Surrogate-model predictions for known or invented materials (not simulated directly)

ML-DFT (r2SCAN) gives Li3Mn3SeSN4 in P6_3/mmc, No. 194 a small-sphere absorption in water over the 400–700 nm range of 12.0 μm²/μm³.

ML-r²SCAN+rVV10 gives Cu2MgSiTe4 in P-42m a volumetric mass density of 5.19 g/cm3.

ML-DFT (r2SCAN) gives Fe2TcSr in I4/mmm, No. 139 a total magnetic moment per atom of 0.001 μB per atom.

ML-r²SCAN with HSE06 band edges predicts that V_F in SrCuSeF in P4/nmm, No. 129 (in the growth regime where the defect forms most readily) (remark: further charges may be stable) has an E_f(q = 0, E_F = E_VBM) of 2.49 eV.